Within ML-DFT (r2SCAN), a-La-B-O (cation ratio La:B = 80:20) (remark: a learned potential made the glass) is found to have a static dielectric constant ε0 of 23.
Within ML-hybrid DFT (HSE06), a-Ga-Se-S (43 at.% Se and 11 at.% S, balance Ga) (remark: a learned potential made the glass) is found to have a predicted band gap excluding tail states of 2.7 eV.
Within ML-DFT (r2SCAN), Y2CeO5 in P2/m, No. 10 is found to have a formation enthalpy of -3.8 eV/atom.
Within ML-DFT (r2SCAN), the (101) surface of V4NiC2 in I4/mmm is found to have a surface energy per unit area of 2.7 J/m2.
Within ML-DFT (r2SCAN), SrTiZnAu in Pnma is found to have a plasma frequency ωp of 2.1 eV.
A bismuth self-interstitial in Bi4TiSi2O12 in Fmm2, No. 42 (under the most favorable growth conditions for the defect) was studied in ML-r2SCAN with HSE06 band edges (remark: further charges may be stable), where its ΔHf (EF = E_VBM + Eg/2) equals 2.8 eV.
amorphous Zr16Te84 was studied in ML-r2SCAN with HSE06's shift (remark: a learned potential made the glass; this method failed a lab check), where its predicted optical band gap (Tauc) equals 0.7 eV.
Ir (001) on a fluorite-type BaF2 (111) substrate was studied in ML-r2SCAN+rVV10 with HSE06 band edges, where its electron injection barrier equals 4.2 eV.
Within ML-r2SCAN+rVV10 with HSE06 band edges, P4/nmm BiOI(001) on Fm-3m Li2O(111) is found to have a hole barrier from the film into the substrate of -1.4 eV.
Within ML-DFT (r2SCAN), a neutral vacant oxygen site in Sr3YbRhO6 in R-3c, No. 167 (in the oxygen-rich limit) is found to have a formation energy of 4.3 eV.
Within ML-r2SCAN+rVV10, BiSbS in P-1 is found to have a plasma frequency ωp of 2.8 eV.
Within ML-DFT (r2SCAN), the a-SiO2/Y3Rh interface (remark: a learned potential made the glass) is found to have an unrelaxed interfacial separation energy per unit area of 3.0 J/m2.